Machine-learning estimates, not calculations

compound  functional  remark  work of separation [J/m²]
Ibam Ti6Ge5(110) on Pnma PbBr2(001)  ML-predicted r2SCAN+rVV10  this method failed a lab check: work of separation  1.17
P-62m Pd2Si(0001) on I4/mmm MoSi2(101)  ML-predicted r2SCAN+rVV10  -  3.22
MgCu2 (111)/Pd2Si (0001) junction  ML-predicted r2SCAN+rVV10  -  2.85
YSF (10-10)/Bi2O2Se (103) junction  ML-predicted r2SCAN+rVV10  -  0.51
CuAu (101)/WSi2 (001)  ML-predicted r2SCAN+rVV10  this method has passed no lab check, and failed one on pairs that react  2.78
YSe (100)/Nb5B6 (010) junction  ML-predicted r2SCAN+rVV10  -  2.06
VRh3 (110)/BaSb2O6 (10-11) junction  ML-predicted r2SCAN+rVV10  this method failed a lab check: work of separation  2.69
MoN (11-20)/WC (11-20) junction  ML-predicted r2SCAN+rVV10  -  5.74
I41/a SrMoO4(101) on Pmc21 AlInN2(010) [wurtzite (10-10)]  ML-predicted r2SCAN+rVV10  -  0.88
TaRuSb (110)/BaZrO3 (100) junction  ML-predicted r2SCAN+rVV10  -  1.66
Im-3m Cr(100) on P6/mmm NdGa2(0001)  ML-predicted r2SCAN+rVV10  -  2.85
Fd-3m SrPd2(100) on I4/mcm Ni2B(101)  ML-predicted r2SCAN+rVV10  -  2.77
P6/mmm MgB2(10-10) on P4/mmm MnPt(110)  ML-predicted r2SCAN+rVV10  -  3.66
body-centered cubic W (111)/RbTmO2 (10-14) junction  ML-predicted r2SCAN+rVV10  this method failed a lab check: work of separation  1.78
Ni3P (110)/CuAlTe2 (001) junction  ML-predicted r2SCAN+rVV10  this method failed a lab check: work of separation  0.63
Pm-3m YMg(100) on I41/amd YSi2(103)  ML-predicted r2SCAN+rVV10  -  2.59
Fm-3m Cu(100) on I4/mcm SrS2(100)  ML-predicted r2SCAN+rVV10  this method failed a lab check: work of separation  1.49
I4/m Nb21S8(100) on Pm-3n Mo3Ge(100)  ML-predicted r2SCAN+rVV10  -  3.88
trigonal La2O3 (0001)/Cs2S3 (110) junction  ML-predicted r2SCAN+rVV10  -  0.35
monoclinic MoO2 (010)/MoP (0001) junction  ML-predicted r2SCAN+rVV10  -  3.64
Fm-3m Ag(111) on P42/mnm CrO2(110)  ML-predicted r2SCAN+rVV10  -  1.39
Fd-3m LiZn(100) on Fm-3m ZrO2(111)  ML-predicted r2SCAN+rVV10  this method failed a lab check: work of separation  0.95
Y2C (10-14)/CoSi (110) junction  ML-predicted r2SCAN+rVV10  -  2.72
ZrTe (11-20)/MoSe2 (0001) junction  ML-predicted r2SCAN+rVV10  this method failed a lab check: work of separation  0.4